{"compound": "amorphous Si16Te12Se72", "method": "ML-r2SCAN+rVV10", "remark": "a learned potential made the glass", "E_form [eV atom⁻¹]": -0.16}
{"compound": "Zn₂Ga₃Zr₂", "space_group": "Immm", "method": "ML-r2SCAN", "Drude plasma frequency [eV]": 3.98}
{"compound": "AlAs₀.₉₃₇₅Sb₀.₀₆₂₅/Si₀.₇₈₁₂₅Ge₀.₂₁₈₇₅ on Ge(001)", "method": "ML-HSE06 + spin-orbit coupling", "remark": "this method failed a lab check", "E_v(first layer) - E_v(second layer) [eV]": -0.49}
{"compound": "amorphous Si₀.₆₅Sr₀.₂₁Zr₀.₀₉Al₀.₀₅O₁.₇₆₅", "method": "ML-r2SCAN+rVV10", "remark": "a learned potential made the glass", "mass per unit volume [g/cc]": 3.10}
{"compound": "KTaO₃/NaTaO₃ on AgNbO₃(001)", "method": "an ML model of a dielectric-dependent hybrid + spin-orbit coupling", "remark": "this method failed a lab check", "E_c(second layer) - E_c(first layer) [eV]": 0.44}
{"compound": "Y₄Ir₃In", "space_group": "R-3m", "method": "ML-r2SCAN", "heat of formation [eV atom⁻¹]": -0.80}
{"compound": "amorphous Te₀.₅₂Ti₀.₄₈O₂", "method": "an ML model of a learned potential", "density (d) [g/cc]": 4.45}
{"compound": "Li₃AgY₄CdF₁₈", "space_group": "P3", "system": "(10-11)-oriented surface", "method": "ML-r2SCAN", "surface energy per unit area [J/m^2]": 0.70}
{"compound": "GdInTeO6", "space_group": "P321", "system": "O migration by the vacancy mechanism, charge: -2, path: the easiest", "method": "ML-r2SCAN on a learned potential's paths", "migration barrier [eV]": 0.90}
{"compound": "amorphous SiO2/HfO2 with an oxide layer of 50% Rb and 50% Zr", "method": "ML-r2SCAN", "remark": "a learned potential made the glass; this method failed a lab check; the HfO2 is largely crystalline", "threshold voltage shift [V]": -1.154}
{"compound": "amorphous Cs₁₆Ge₂₆S₄₈Si₁₀", "method": "ML-r2SCAN+D3", "remark": "a learned potential made the glass", "E_form [eV atom⁻¹]": -0.68}
{"compound": "C2/m TaAs₂(10-1) contact on P2₁/m PbTi₃O₇(100)", "method": "ML-r2SCAN+rVV10 with HSE06 band edges", "remark": "this method failed a lab check", "n-type SBH [eV]": 1.44}
{"compound": "Y3Ag2Ti", "space_group": "P-3m1", "method": "ML-r2SCAN", "Drude plasma frequency [eV]": 2.34}
{"compound": "a-Al₂O₃ with a largely disordered W₃Ba overlayer", "method": "ML-r2SCAN", "remark": "a learned potential made the glass; this method failed a lab check", "effective work function (EWF) [eV]": 3.18}
{"compound": "bilayer TaAs₄O₄F(H₂O)₂", "method": "ML-r2SCAN+rVV10", "remark": "this method failed a lab check", "separation energy per unit area [J/m^2]": 0.281}
{"compound": "a-ZrO₂ with a crystalline MoTaN₂ overlayer, with 2 O/nm² at the interface", "method": "ML-r2SCAN", "remark": "a learned potential made the glass", "work of adhesion W_ad for rigid separation [J/m^2]": 3.72}